{"compound": "film of crystalline Ni3Ru on a-HfO2, with 7 interfacial O atoms per nm²", "method": "ML-DFT-r2SCAN", "remark": "a learned potential made the glass", "unrelaxed interfacial separation energy per unit area [J m⁻²]": 2.09}
{"compound": "film of largely disordered AgAl on a-ZrO2, with 7 interfacial O atoms per nm²", "method": "ML-DFT-r2SCAN", "remark": "a learned potential made the glass", "unrelaxed interfacial separation energy per unit area [J m⁻²]": 4.21}
{"compound": "film of crystalline RuTa on a-Al2O3", "method": "ML-DFT-r2SCAN", "remark": "a learned potential made the glass", "unrelaxed interfacial separation energy per unit area [J m⁻²]": 3.14}
{"compound": "film of MoPt on a-HfO2, with 7 interfacial O atoms per nm²", "method": "ML-DFT-r2SCAN", "remark": "a learned potential made the glass", "unrelaxed interfacial separation energy per unit area [J m⁻²]": 2.77}